As2Be2Ga (#139) was studied in ML-r2SCAN meta-GGA, where its elastic modulus equals 69 GPa.

BaGe4SnAs2 (P4/mmm) was studied in ML-r2SCAN meta-GGA, where its maximum plasma frequency equals 3.83 eV.